Learned estimates of DFT results for known or invented materials.

NaTlRh2WF14 [P1] by ML-r2SCAN with spin–orbit coupling -> energy separation of the spin-split conduction bands 10 meV